Properties predicted by machine learning (not first-principles results):

crystal, symmetry, system, theory, remark, result
Pd with As in solid solution (800 K), -, -, ML-r²SCAN, -, free energy change per solute atom on segregation from the bulk to grain boundaries -0.63 eV
cubic hafnium cobalt boride (Hf2Co21B6), "Fm-3m, no. 225", -, ML-r²SCAN, -, predicted electronic band gap 0.00 eV
orthorhombic Li2CuZr intermetallic, "Cmcm, no. 63", -, ML-r²SCAN, -, formation energy 0.02 eV per atom
cubic CsRbLiIrS6, "Fm-3m, no. 225", -, ML-r²SCAN, -, hole effective mass 2.14 mₑ
Nb4C3Sb2, P-3m1, -, ML-PBEsol, -, bulk resistivity at room temperature 30.8 μΩ·cm
Si4SnPt3O12, P-1, -, ML-r²SCAN, -, formation energy -2.02 eV per atom
CaMnIn4Se8, R3m, -, ML-r²SCAN+rVV10, -, B0 58 GPa
trigonal mercury selenide (HgSe), "P3_221, no. 154", -, ML-r²SCAN, -, clamped-ion permittivity ε∞ computed with the r2SCAN functional 9.9
CoRh5Ga4, P4/mmm, -, ML-r²SCAN, -, formation energy -0.59 eV per atom
orthorhombic CdInO(BO3), "Pnma, no. 62", -, ML-r²SCAN, -, me* 0.34 mₑ
K2BaCaF6, P21/c, -, ML-r²SCAN+rVV10, -, formation energy -3.66 eV per atom
tetragonal Ba3MgAg2 intermetallic, "P4/mmm, no. 123", -, ML-r²SCAN, -, ωp 3.77 eV
hexagonal barium zinc silicide (BaZnSi), "P6_3/mmc, no. 194", (10-13)-oriented surface, ML-r²SCAN, -, work function 2.57 eV
1L-Bi2Se3/Pd(111), -, -, ML-r²SCAN+rVV10 with HSE06 band edges, this method failed a lab check, barrier height ΦBn -0.49 eV
amorphous In59Al17Ga13Sn11 oxide, -, -, ML-r²SCAN+rVV10, a learned potential made the glass, ΔE_form -2.04 eV per atom
Y2ScN3, P-3m1, interstitial H, "an ML model of the study of a defect (r²SCAN, against HSE06's band edges)", further charges may be stable, E_f(defect) at EF = (EV + EC)/2 for the most favorable chemical potentials 0.45 eV